These calculated values have been blurred a little, so none is exact

Task: estimate the approximate DFT-HSE06 result for Ca on Hf's site next to Si on Hf's site in monoclinic HfO2 (space group P21/c) (remark: some electrons of Ca_Hf–Si_Hf(-3) may be the host's own; some electrons of Ca_Hf–Si_Hf(-4) may be the host's own; Ca_Hf–Si_Hf(-4) may not be converged).
Answer: (3−/4−) CTL above the VBM 5.43 eV